Predictions of a model fitted to DFT for real and hypothetical materials

orthorhombic AlBe₂PN₄ (Pmmm, orthorhombic), (210) face / ML-r2SCAN / ionization potential (IP): 5.73 eV
Zn4PS2I (I-42m), (101) surface / ML-r2SCAN / ionization potential (IP): 5.97 eV
tetragonal CoNa₂Rb₂As₂ (I4/mmm, tetragonal), (001) face / ML-r2SCAN+rVV10 / ionization potential (IP): 1.54 eV
Li3(O2)F (R-3c), (01-12) surface / ML-r2SCAN / ionization potential (IP): 4.21 eV